Surrogate-model predictions

Crystal, Symmetry, Case, Method, Result
θ-Al2O3, -, As_O-V_O complex, ML-predicted HSE06, binding energy (positive if they attract) (As_O(-1) + v_O(+2) → As_O–v_O(+1)) 2.51 eV
beta-Ga2O3, C2/m, As on O's site next to interstitial Be, ML-HSE06, "energy lowering upon pairing, As_O(-1) + Be_i(+2) → As_O–Be_i(+1) 1.26 eV"
cassiterite (SnO2), -, Te replacing an O atom beside a Be_Sn substitution, ML-HSE06, fixed-charge binding energy for Be_Sn(0) + Te_O(+2) → Be_Sn–Te_O(+2) 4.44 eV
HfO2, Pca21, extra Hf atom between lattice sites as a nearest neighbour of a single Al atom replacing Hf, ML-estimated HSE06, binding energy (positive if they attract) (Al_Hf(-1) + Hf_i(+3) → Al_Hf–Hf_i(+2)) 1.73 eV
wurtzite GaN, -, first-neighbour pair formed by Fe occupying one Ga site and one Na atom in an interstitial position, estimated HSE06, binding energy (attraction positive) for Fe_Ga(-1) + Na_i(+1) → Fe_Ga–Na_i(0) 0.79 eV
Cu2O, Pn-3m, Si on the Cu site beside Mn replacing a Cu atom, ML-predicted HSE06, pair binding energy (Mn_Cu(0) + Si_Cu(+1) → Mn_Cu–Si_Cu(+1)) 0.33 eV
"hafnon, HfSiO4", -, Al_Si-B_Si pair, ML-HSE06, neutral binding energy 1.1 eV
germanium, -, P_Ge-Cu_i complex, surrogate HSE06, "binding energy, neutral complex from neutral partners 0.12 eV"
monoclinic ZrO2, P21/c, vacancy on the O sublattice adjacent to a vacant O site, ML-predicted HSE06, Fermi-level-dependent binding energy at the host's own trapped hole's level -0.45 eV
3C-SiC, -, complex of an extra Co atom between lattice sites and the Y-on-Si substitution at nearest-neighbour separation, surrogate HSE06, binding energy (positive if they attract) (Fermi level at mid-gap) 1.11 eV
C, Fd-3m, P on C's site next to interstitial Na, estimated HSE06, binding energy of the pair in charge state -1 1.75 eV
silicon, -, S on Si's site next to interstitial Na, estimated HSE06, binding energy (positive if they attract) (S_Si(0) + Na_i(+1) → S_Si–Na_i(+1)) 0.68 eV
h-BN, P63/mmc, Ta-on-B substitution with C on the N sublattice as its nearest neighbour, surrogate HSE06, binding energy when E_F lies at the conduction band's bottom -0.13 eV
quartz-type GeO2, -, nearest-neighbor pair of Ti at a Ge site and a Mg_Ge substitution, estimated HSE06, binding energy (positive if they attract) (Mg_Ge(0) + Ti_Ge(0) → Mg_Ge–Ti_Ge(0)) 0.7 eV
wurtzite AlN, -, Br on the N site paired with a V_Al vacancy, surrogate HSE06, charge-conserving binding energy for Br_N(+2) + v_Al(0) → Br_N–v_Al(+2) 2.79 eV
zincite (ZnO), -, complex of In on the Zn sublattice and Mg substituting for Zn at nearest-neighbour separation, surrogate HSE06, fixed-charge binding energy (q = +1) -0.01 eV